Surrogate-model predictions

4H-SiC, Li–Mg complex (Li_i–Mg_Si) by ML-predicted DFT-HSE06 → binding energy (energy cost of separating the pair) for Fermi level at the conduction band minimum 1.56 eV
diamond cubic Si, Au–Ag complex (Au_Si–Ag_Si) by ML-predicted DFT-HSE06 → binding energy (energy cost of separating the pair) for neutral pair from neutral constituents 1.72 eV
zincblende GaAs, Si–Fe complex (Si_Ga–Fe_Ga) by ML-DFT-HSE06 → binding energy (energy cost of separating the pair) for neutral pair from neutral constituents 1.2 eV
monoclinic ZrO2 in P21/c, S on O's site next to Sr on Zr's site by estimated DFT-HSE06 → binding energy (energy cost of separating the pair) for Fermi level at the host's own trapped hole's level 0.91 eV
cubic Y2O3 in #206, Zn–Se complex (Zn_Y–Se_O) by ML-estimated DFT-HSE06 → binding energy (energy cost of separating the pair) for (Se_O–Zn_Y)^{3-} formed from Se_O^{0} + Zn_Y^{3-} 1.19 eV
β-Ga2O3, Nb–Mg complex (Nb_Ga–Mg_Ga) by ML-DFT-HSE06 → binding energy (energy cost of separating the pair) for Fermi level in the middle of the gap 1.01 eV
corundum (Al2O3), C–Hf complex (C_i–Hf_Al) by estimated DFT-HSE06 → binding energy (energy cost of separating the pair) for (Hf_Al–C_i)^{3-} formed from Hf_Al^{-} + C_i^{2-} 1.63 eV
molybdenite (MoS2) in #194, Te–Be complex (Te_S–Be_Mo) by ML-DFT-HSE06 → binding energy (energy cost of separating the pair) for (Be_Mo–Te_S)^{-} formed from Be_Mo^{-} + Te_S^{0} 0.86 eV
α-quartz SiO2 in P3221, Na on Si's site next to interstitial O by ML-predicted DFT-HSE06 → binding energy (energy cost of separating the pair) for (Na_Si–O_i)^{-} formed from Na_Si^{-} + O_i^{0} 2.96 eV
InGaZnO4 in P2/m, Ge on Ga's site next to a vacancy of In, an ordered alloy by surrogate DFT-HSE06 → binding energy (energy cost of separating the pair) for (Ge_Ga–v_In)^{2+} formed from Ge_Ga^{+} + v_In^{0} + h⁺ 0.21 eV
zincblende InP, Se–Ga complex (Se_P–Ga_In) by ML-predicted DFT-HSE06 → binding energy (energy cost of separating the pair) for (Ga_In–Se_P)^{+} formed from Ga_In^{0} + Se_P^{+} -0.01 eV
cubic diamond (C), P–Bi complex (P_C–Bi_C) by ML-estimated DFT-HSE06 → binding energy (energy cost of separating the pair) for Fermi level at the valence band maximum -2.95 eV